Estimates, from a fitted model

We study Ca₇Cl₅, whose ML-estimated melting point T_m is 1156 K. Ag2ZnZrS4's room-temperature ML-estimated point of fusion is 1400 K. orthorhombic Nb₂S₃ [Pccn, no. 56] exhibits an ML-estimated melting point T_m of 1630 K.